Rough figures, taken from calculations and perturbed at random

alpha-quartz SiO2, F_O-Hf_Si pair
functional: approximate HSE06
transition level below conduction band (+1/-1): 2.67 eV

polar orthorhombic HfO2, La_Hf-Sc_Hf complex
functional: approximate HSE06
remark: the host may rearrange around La_Hf–Sc_Hf(0)
binding energy (positive if they attract) (La_Hf(0) + Sc_Hf(0) → La_Hf–Sc_Hf(0)): 0.92 eV

monoclinic ZrO2, Hf on the Zr sublattice in the first coordination shell of substitutional Mg on the Zr site
functional: approximate HSE06
energy of the 0/-2 transition above the valence band top: 1.59 eV

4H-SiC, Mg at a site normally held by Si adjacent to the Ge_Si substitutional defect
functional: approximate HSE06
energy lowering upon pairing, Ge_Si(0) + Mg_Si(0) → Ge_Si–Mg_Si(0): 0.26 eV

HfSiO4 (I41/amd), N occupying one O site in the first coordination shell of interstitial H
functional: approximate HSE06
binding energy (positive if they attract) (N_O(-1) + H_i(+1) → N_O–H_i(0)): 1.46 eV

2H-WSe2, V_Se-H_i complex
functional: approximate HSE06
binding energy for all-neutral constituents: 1.91 eV

ZnS (F-43m), -1 state of mobile interstitial P, zinc-blende
functional: approximate HSE06
activation energy for migration (in all three dimensions): 0.65 eV

HfZrO4 (Pc), interstitial indium diffusion, ordered ferroelectric, charge +1
functional: approximate r2SCAN
energy barrier for diffusion (excluding formation) (along [1 0 0]): 1.1 eV